# Predictions of a model fitted to DFT for possibly hypothetical materials (not calculations)

With ML-r2SCAN+rVV10, we obtain for amorphous Al (density 2.834 g/cm³) (remark: a learned potential made the glass) an E of 134 GPa.
With ML-r2SCAN, we obtain for amorphous Fe66Co21Ba13 (at.%) (remark: a learned potential made the glass; the modulus is about 15% above a fully relaxed glass's) an E of 71 GPa.
With ML-r2SCAN+rVV10, we obtain for amorphous Si0.84Al0.08B0.08O0.79N0.76 (remark: a learned potential made the glass) an E of 154 GPa.
Calculations on amorphous Ge67Sb12Se21 with ML-r2SCAN+rVV10 (remark: a learned potential made the glass) yield an E of 54 GPa.
With ML-r2SCAN+rVV10, we obtain for amorphous Sn58Ga21Si21 oxide (remark: a learned potential made the glass) an E of 108 GPa.
Calculations on amorphous HfO2–La2O3–SiO2 (72.6 mol% HfO2, 19 mol% La2O3, 8.3 mol% SiO2) with ML-r2SCAN+rVV10 (remark: a learned potential made the glass) yield an E of 113 GPa.
Calculations on amorphous Ta15Ni11P74 (at.%) with ML-r2SCAN (remark: a learned potential made the glass; the modulus is about 15% above a fully relaxed glass's) yield an E of 90 GPa.
Calculations on amorphous Mg12Si65H23 (at.%, density 2.455 g/cm³) with ML-r2SCAN+rVV10 (remark: a learned potential made the glass) yield an E of 107 GPa.